Neither calculated nor measured, every value below is a machine-learned model's estimate of what the named method would find. Some random noise has been added.

This section concerns a complex of substitutional Cu and interstitial Mo in diamond cubic Si, whose binding energy Eb (positive means attraction) for neutral pair from neutral constituents in estimated HSE06 is 2.0 eV.
Estimated r2SCAN puts the relaxed film-substrate work of separation for the copper(001)/yttrium oxyfluoride (0001) (rhombohedral oxyfluoride type) interface after the addition of an amount of S equivalent to 0.17 ML (remark: not checked against measurements) at about 0.16 J m-2.
Estimated r2SCAN | a single Pt interstitial at the buried interface of pentaniobium trisilicide-covered germanium(111) (remark: an idealized interface) | bulk-to-interface transfer energy (dopant energy at the best interface site minus that in the semiconductor) | about -2.5 eV
The estimated r2SCAN data give the bulk-to-interface transfer energy (dopant energy at the best interface site minus that in the semiconductor) for substitutional As where silver meets silicon(110) (remark: an idealized interface) as about -1.1 eV.
With estimated HSE06, the binding energy Eb for neutral defects (positive means attraction) for N_Si-Cu_i in diamond cubic Si is 1.17 eV.
Within the estimated HSE06 approximation, the binding energy Eb for neutral pair from neutral constituents (isolated defects minus complex) for Ru on Si's site next to interstitial Fe in diamond cubic Si (Fd-3m) takes the value about 1.4 eV.
The value we adopt for the estimated HSE06 binding energy (positive if they attract) (between neutral defects) of Fe on Ge's site next to vanadium on Si's site in zinc-blende SiGe (F-43m, an ordered alloy) is 2.3 eV.
